Machine-learning estimates for materials that may not exist (not first-principles results)

amorphous Sb24S54Te22 by ML-r2SCAN+D3 (remark: a learned potential made the glass) → predicted gap without tail states 1.10 eV
a-As23Ga12S58Se7 by ML-r2SCAN+D3 (remark: a learned potential made the glass) → predicted gap without tail states 1.77 eV